Estimates for ideal, clean interfaces

[ML-estimated r2SCAN+rVV10] Pd2Si(10-10)/MgCl2(0001) interface (remark: this method failed a lab check: work of separation): work of separation W_sep = 0.36 J m-2
[ML-estimated r2SCAN+rVV10] ScGe(111)/MgPd(100) interface: work of separation W_sep = 2.7 J m-2
[ML-estimated r2SCAN+rVV10] A15 W(100)/Li(100) interface: work of separation W_sep = 2.51 J m-2
[ML-estimated r2SCAN+rVV10] P63/mmc Ti2GaN(0001) on P6/mmm SrPd5(0001): work of separation W_sep = 5.37 J m-2
[ML-estimated r2SCAN+rVV10] Ta(100)/SiC(100) [F-43m] interface (remark: this method failed a lab check: work of separation): work of separation W_sep = 5.15 J m-2
[ML-estimated r2SCAN+rVV10] CaAl4O7(11-1)/ScAlN2(010) [wurtzite (10-10)] interface: work of separation W_sep = 1.99 J m-2
[ML-estimated r2SCAN+rVV10] Mo2N(101)/Cu3Al(100) interface: work of separation W_sep = 3.9 J m-2
[ML-estimated r2SCAN+rVV10] Nb3Te(111)/SrMg2Bi2(0001) interface (remark: this method failed a lab check: work of separation): work of separation W_sep = 1.86 J m-2
[ML-estimated r2SCAN+rVV10] CuAu(101) on SnO(001) (litharge structure) (remark: this method failed a lab check: a work of adhesion's change between two substrates): work of separation W_sep = 1.01 J m-2
[ML-estimated r2SCAN+rVV10] Fd-3m Si(111) on Cc Cu2SiSe3(010): work of separation W_sep = 1.58 J m-2
[ML-estimated r2SCAN+rVV10] C2/m TaSb2(001) on P4132 Nb3Al2C(110): work of separation W_sep = 3.7 J m-2
[ML-estimated r2SCAN+rVV10] Zr2Se(010)/TbVO4(100) interface (remark: this method failed a lab check: work of separation): work of separation W_sep = 2.02 J m-2